1. I4/mcm TiSb2(112) on F-43m InP(100): ML-r2SCAN+rVV10 (remark: this method failed a lab check) work of separation W_sep 1.5 J m⁻²
2. monoclinic Fr2AgYBr6 in No. 14, (10-1) surface: ML-r²SCAN IP 6.2 eV
3. ErZn12 on α-Ga2O3(0001): ML-r2SCAN with HSE06 band edges (remark: this method failed a lab check; 4f levels left out) electron injection barrier 0.5 eV
4. Ca80Zr16B4 glass (at.%): ML-r²SCAN (remark: a learned potential made the glass) ρ 2.1 g/cm³
5. hexagonal Sc4GeC2As in No. 187: ML-GGA-PBEsol modulus of elasticity in shear 70 GPa
6. orthorhombic bismuth trioxide (Bi2O3) in No. 62, (101) surface: ML-r2SCAN+rVV10 surface formation energy 0.4 J m⁻²
7. tetragonal Co2Li3Si in No. 129: ML-r²SCAN bulk elastic modulus 57 GPa
8. monoclinic La2Cl2Br in No. 12: ML-r2SCAN+D4 modulus of elasticity in shear 13 GPa
9. HfRh2 in P63/mmc, (0001) surface: ML-r2SCAN+rVV10 work function Φ 4.3 eV
10. IrSn2 on Si(001), with segregated S: ML-r2SCAN with HSE06 band edges (remark: this method failed a lab check) electron injection barrier 0.6 eV
11. triclinic V2Ga3Fe4CN2 in No. 1: ML-r²SCAN average linear thermal expansion coefficient at 300 K 10 ppm/K
12. amorphous B2O3–Ta2O5–ZrO2–TiO2 (45.5 mol% B2O3, 36.4 mol% Ta2O5, 9.1 mol% ZrO2, 9.1 mol% TiO2): ML-r2SCAN+rVV10 (remark: a learned potential made the glass) Young's modulus of elasticity 68 GPa
13. OsNbO4 in Pca21: ML-r²SCAN enthalpy of formation -2.0 eV/atom
14. AgGeTeO6 in C2/c, temperature: 300: ML-r²SCAN mean κ_lat at 300 K with no phonon–isotope scattering (r2SCAN phonon BTE) 10 W/(m K)
15. ScZn in Pm-3m: ML-r²SCAN Drude plasma energy ħΩ_p 4.7 eV
16. amorphous Ge6Sb79Te15 (at.%): ML-r2SCAN+rVV10 (remark: a learned potential made the glass) ρ 6.1 g/cm³
17. cubic KCl(110) on a rhombohedral ZnSnF6(11-20) substrate: ML-r2SCAN+rVV10 with HSE06 band edges valence band offset of KCl with respect to ZnSnF6 3.0 eV
18. film of tetragonal BiOBr(001) on cubic Cr3Si(100): ML-r2SCAN+rVV10 (remark: this method failed a lab check) work of separation W_sep 1.0 J m⁻²
19. triclinic Sr3Ge2O7 in No. 2: ML-r²SCAN bulk elastic modulus 69 GPa
20. tetragonal BeZnSi2P4 in No. 82, substitutional C impurity at the P site (C(P)): ML-r2SCAN with HSE06 band edges (remark: further charges may be stable) acceptor ionization energy (0/-1) 0.1 eV
21. Sr8Ca4Te9Se3 in P21: ML-r2SCAN+rVV10 bulk elastic modulus 38 GPa
22. Ta3NbS6 in P6322, (20-21) surface: ML-r2SCAN+rVV10 surface formation energy 1.7 J m⁻²
23. triclinic Li4(AlH4)(NH2)3 in No. 1: ML-r²SCAN mh 4 m₀
24. β-tellurium(VI) oxide, substitutional Cl impurity at the O site (Cl(O)): ML-HSE (remark: further charges may be stable) E(+1/0) - E_VBM 2.9 eV
25. monoclinic Y6As3TeS2 in No. 12: ML-r²SCAN enthalpy of formation -2.0 eV/atom
26. YCoBPd in P4/nmm, (101) surface: ML-r²SCAN surface formation energy 1.8 J m⁻²
27. Au(001) in contact with CaO(001): ML-r2SCAN+rVV10 with HSE06 band edges electron injection barrier 3.4 eV
28. Mo/diamond(110) stack: ML-r2SCAN with HSE06 band edges (remark: this method failed a lab check) electron injection barrier 4.3 eV
29. Rb4MnBr6 in R-3c, at 300 K: ML-r2SCAN+U+rVV10 κ_lat without phonon-isotope scattering 0.5 W/(m K)
30. MgTe/Hg0.6875Cd0.3125S0.0625Te0.9375 heterostructure, strained to CdTe (001): ML-HSE06 with spin–orbit coupling (remark: this method failed a lab check) conduction band offset of Hg0.6875Cd0.3125S0.0625Te0.9375 with respect to MgTe -1.6 eV
31. amorphous Ge9Se54Te28S9: ML-r2SCAN+rVV10 (remark: a learned potential made the glass) ρ 4.6 g/cm³
32. β-Al1.5In0.25Ga0.25O3/β-Al0.25In0.25Ga1.5O3 heterostructure, strained to β-Ga2O3 (−201): an ML model of a dielectric-dependent hybrid with spin–orbit coupling (remark: this method failed a lab check) conduction band offset of β-Al0.25In0.25Ga1.5O3 with respect to β-Al1.5In0.25Ga0.25O3 -0.9 eV